Machine-learning estimates, not calculations

estimated HSE06 run on GeO2, interstitial Al atom [-1], α-quartz finished: migration enthalpy = 1.92 eV
surrogate HSE06 run on wurtzite GaN, nearest-neighbor pair of a W_Ga substitution and Te replacing a N atom (remark: shallow levels aren't counted) finished: (+4/+3) level measured from the valence band maximum = 0.67 eV
ML-predicted HSE06 run on monoclinic ZrO2, P on the O sublattice and Y on the Zr sublattice side by side finished: defect-pair binding energy for P_O(-1) + Y_Zr(-1) → P_O–Y_Zr(-2) = -0.22 eV
ML-estimated HSE06 run on θ-Al2O3 (C2/m), extra, interstitial H atom next to a Ni_i interstitial finished: binding energy (positive if they attract) (between neutral defects) = 1.78 eV
ML-predicted HSE06 run on wurtzite ZnO (P63mc), Al on Zn's site next to interstitial vanadium (V, which isn't a vacancy) (remark: shallow levels aren't counted) finished: transition level below conduction band (+4/+3) = 1.73 eV
ML-predicted HSE06 run on TiO2, O-site As with an adjacent O vacancy with charge +1, rutile finished: long-range migration barrier = 1.91 eV
ML-predicted HSE06 run on α-quartz SiO2 (P3221), Ge at a site normally held by Si and Ca occupying one Si site side by side (remark: shallow levels aren't counted) finished: transition level above valence band (+1/0) = 1.19 eV
surrogate HSE06 run on In2O3 (Ia-3), interstitial Zr diffusion, bixbyite, charge +2 finished: migration enthalpy = 1.86 eV
surrogate HSE06 run on polar orthorhombic HfO2, N_O-Sn_Hf complex (remark: shallow levels aren't counted) finished: +2/+1 charge-state transition energy above the VBM = 1.75 eV
surrogate r2SCAN run on SiC, diffusing Ca interstitials in the +2 charge state, 3C finished: long-range migration barrier = 2.28 eV
ML-estimated HSE06 run on diamond cubic Si (Fd-3m), nearest-neighbor pair of Pd at a Si site and In replacing a Si atom (remark: shallow levels aren't counted) finished: transition level above valence band (0/-1) = 0.76 eV
ML-HSE06 run on CaF2 (Fm-3m), magnesium on the calcium site paired with a carbon interstitial (remark: shallow levels aren't counted) finished: distance of the 0/-1 level below the conduction band = 3.22 eV
estimated HSE06 run on Hf0.5Zr0.5O2 in hafnia's polar orthorhombic form, with Hf and Zr in alternate (001) planes, complex of substitutional In on the Hf sublattice and W substituting for Hf (remark: shallow levels aren't counted) finished: location of ε(-4/-5) above the valence band edge = 5.43 eV
ML-estimated HSE06 run on bulk 2H-MoS2, substitutional chlorine on the sulfur sublattice next to manganese at a molybdenum site finished: energy lowering upon pairing, Cl_S(+1) + Mn_Mo(0) → Cl_S–Mn_Mo(+1) = 0.25 eV
ML-predicted HSE06 run on cubic Y2O3 (Ia-3), interstitial Na atom and B on the Y sublattice on neighbouring sites (remark: shallow levels aren't counted) finished: CBM-referenced depth of ε(+3/+2) = 5.36 eV
ML-predicted HSE06 run on β-Si3N4, Re_Si-Si_i complex (remark: shallow levels aren't counted) finished: 0/-1 thermodynamic level (from VBM) = 3.69 eV
ML-predicted HSE06 run on germanium, Ru replacing a Ge atom beside As on the Ge site finished: binding energy (Fermi level at the valence band's top) = -0.33 eV
ML-HSE06 run on AlN (P63mc), Cl_N + V_N complex, q = +1, wurtzite finished: long-range migration barrier = 5.13 eV
ML-estimated HSE06 run on cubic GaP, V_P-Ga_i complex (remark: shallow levels aren't counted) finished: ε(-1/-2) above the valence band maximum = 1.87 eV
ML-estimated r2SCAN run on C (Fd-3m), migration of interstitial B, diamond-cubic, charge +3 finished: long-range migration barrier = 1.26 eV
estimated HSE06 run on 2H-WS2 (P63/mmc), Al_W-Ti_W pair finished: binding energy with pair and constituents neutral = 0.14 eV
surrogate HSE06 run on β-Ga2O3, nearest-neighbor pair of a vacancy on the Ga site and Mo in place of one Ga atom (remark: shallow levels aren't counted) finished: 0/-1 charge-state transition energy above the VBM = 2.72 eV
ML-predicted HSE06 run on Si2N2O (Cmc21), nearest-neighbor pair of substitutional Ta on the Si sublattice and a Sn_Si substitution (remark: shallow levels aren't counted) finished: transition level below conduction band (-2/-3) = 0.58 eV
estimated HSE06 run on cubic Sc2O3 (Ia-3), one Re atom in place of a host Sc atom in the first coordination shell of Zr occupying one Sc site finished: energy lowering upon pairing, Re_Sc(+2) + Zr_Sc(+1) → Re_Sc–Zr_Sc(+3) = -0.35 eV
estimated r2SCAN run on ZnTe (F-43m), interstitial Ge diffusion, zinc-blende, charge +2 finished: kinetic barrier to long-range diffusion = 1.03 eV
surrogate HSE06 run on cubic GaAs, In on Ga's site next to interstitial Ni finished: binding energy of the +2 complex = 0 eV
ML-HSE06 run on ZnSe, Ta_Zn with a neighbouring V_Zn in charge state +1, zinc-blende finished: migration barrier = 1.78 eV
ML-r2SCAN run on ZrSiO4 (I41/amd), vacancy-mediated Ga diffusion, zircon-type, on O's site, paired with a vacancy of O, charge -1 finished: migration barrier = 3.56 eV
ML-estimated HSE06 run on zinc-blende CdTe (F-43m), Fe substituting for Cd immediately neighbouring an extra Fe atom between lattice sites finished: binding energy (positive if they attract) (Fermi level at the conduction band's bottom) = 0.28 eV
surrogate HSE06 run on zinc-blende BN, single C atom replacing B immediately neighbouring In substituting for B finished: E_B (neutral) = 0.48 eV